Estimates, from a fitted model

Each compound, then its ML-estimated refractive index
Cr2Fe3Ge3O12 = 2.07
H3LuS3 = 2.17
Ba5Ni4O21Sm8 = 2.07
Sb2SiZn = 3.86
PNO2 = 1.58
Bi2Mg3S6 [Pnnm] = 2.81
Cs0.15K0.85BrF6 = 1.58
Cl2O = 1.91
RbZnCl3 = 1.61
Cl3H4HgP = 1.81
SrH2N2O7 = 1.58
K2MoO3 = 1.90
Ga0.9Al0.1N = 2.30
C2P2Sn = 3.04
CdHg3W3Se10 = 3.37
CeIn2RbS6Zn = 2.23
P7Re3 [Im-3m] = 4.34
O4PbSn = 2.29
O7Rb2W2 = 1.98
Rb2Cu2S3O12 = 1.62
Zn0.2Hg0.8Se = 2.84
In0.31B0.69N = 2.24
BrCsI3In = 1.91